This document contains no calculations or measurements, only machine-learned estimates of what each named method would give. Some random noise has been added.

In this work, the defect-pair binding energy for the V_Ge defect with Na at an interstitial site as its nearest neighbour in SiGe (remark: all defects neutral) at the surrogate HSE06 level is 1.4 eV.
The surrogate HSE06 functional places the stepwise interstitial binding energy for the complex formed when interstitial vanadium joins a complex of one vacancy and three Bi on adjoining lattice sites in Si (remark: all defects neutral) at 1.1 eV.
Turning to a complex of Ba at a site normally held by Ge and a substitutional Be atom at nearest-neighbour separation in Ge, the surrogate HSE06 association energy (energy released on pairing, with all species neutral) amounts to 1.6 eV.
Turning to an interstitial Co atom next to O occupying one Si site in SiGe, ordered as zinc blende (the real alloy is random), the surrogate HSE06 pair stabilization energy (energy saved by combining two neutral defects into a neutral complex) amounts to 1.3 eV.
For an extra N atom between lattice sites paired with the Re-on-Ge substitution at nearest-neighbour distance in Ge (Fd-3m), the surrogate HSE06 neutral-pair binding energy is about 2.29 eV.
For a system consisting of a complex of one vacancy and two Ga and one Se on adjoining lattice sites in Si (Fd-3m), the surrogate HSE06 total neutral-cluster binding energy is 5.2 eV.
Here the pair dissociation energy (energy needed to split the neutral pair into isolated neutral defects) for Ge with Ta at an interstitial site sitting right next to Nb at an interstitial site is given by surrogate HSE06 as 1.6 eV.
Checked the surrogate HSE06 defect-pair binding energy for a complex of the Sn-on-Ge substitution and a single In atom replacing Si at nearest-neighbour separation in SiGe, ordered as zinc blende (the real alloy is random) (remark: all defects neutral) and got about 0.2 eV.
According to surrogate HSE06, the complex binding energy (sum of the two neutral formation energies minus that of the neutral pair) for Be at a site normally held by Ge next to substitutional B on the Ge site in SiGe, ordered as zinc blende (the real alloy is random) equals 0.2 eV.
Property: stepwise interstitial binding energy; system: Si containing Sc at an interstitial site attached to a vacancy decorated with three Al on adjacent substitutional sites (remark: all defects neutral); surrogate HSE06 value: about 2.0 eV.
Question: For a complex of Co on the Si sublattice and the Zr_i defect at nearest-neighbour separation in SiGe, ordered as zinc blende (the real alloy is random), what is the defect binding energy (pair and separate parts all uncharged, positive means bound) in surrogate HSE06? Answer: 2.18 eV.
If you need the interstitial trapping energy for an extra vanadium atom between lattice sites held at a cluster of four B substituted next to a vacancy in Si (remark: all defects neutral), surrogate HSE06 gives about 3.4 eV.
For one H atom in place of a host Si atom next to Mn on the Si sublattice in SiGe, ordered as zinc blende (the real alloy is random), the pair binding energy (neutral charge states, negative if unbound) at the surrogate HSE06 level of theory is about 0.80 eV.
In this work, the neutral-state binding energy for the 1NN complex of a substitutional Ni atom with the Pd_Si substitutional defect in Si (Fd-3m) at the surrogate HSE06 level is about 1.1 eV.
Within surrogate HSE06, the defect binding energy (pair and separate parts all uncharged, positive means bound) for the nearest-neighbour pair of a single Cu interstitial and a single vacancy in silicon comes to about 3.2 eV.
Going by surrogate HSE06, the neutral complex binding energy for C on a host lattice site and Au on a host lattice site on neighbouring sites in silicon should be 0.5 eV.
This section concerns Ge (Fd-3m) containing an interstitial Zr atom attached to a vacant site bordered by four As in substitutional positions, whose trapping energy (energy released when the neutral cluster binds one more neutral interstitial) in surrogate HSE06 is 1.5 eV.
